# Values estimated by a neural network for real and hypothetical materials (not first-principles results)

Within ML-r2SCAN+rVV10, PdSn$_{6}$Bi$_{2}$ [P$\bar{6}$2m] is found to have a dip reflectivity R$_{dip}$ of 71.0 %.
Ho6RuPt3C10 [P-1] was studied in ML-DFT (r2SCAN), where its dip reflectivity R$_{dip}$ equals 36.8 %.
HfCuZn$_{2}$ [F$\bar{4}$3m] was studied in ML-DFT (r2SCAN), where its dip reflectivity R$_{dip}$ equals 38.2 %.
PtTi$_{3}$Te$_{2}$ [P6$_{3}$/mmc] was studied in ML-DFT (r2SCAN), where its dip reflectivity R$_{dip}$ equals 40.0 %.